Formula	Space group	Case	Functional	Remark	Result
orthorhombic Mg3Mo4O21W2	Pbca, #61	-	ML-DFT (r2SCAN)	-	effective mass of a hole (m*h) 21.3 m0
orthorhombic RhYZn	Cmcm, #63	-	ML-DFT (r2SCAN)	-	ρ(300 K) 25.8 μΩ·cm
orthorhombic Al2GeS	Pna2_1, #33	fluorine substitutional on sulfur (F_{S}), in the growth that favours it most	ML-r2SCAN+rVV10 with HSE06 band edges	further charges may be stable	formation energy ΔEf with the Fermi level at the center of the bandgap 1.80 eV
hexagonal Cl5Ga4	P6_3/mcm, #193	paired Ga-on-Cl and Cl-on-Ga antisites, charge: 0	ML-DFT (r2SCAN)	-	total energy change on exchanging the positions of two nearby atoms 1.81 eV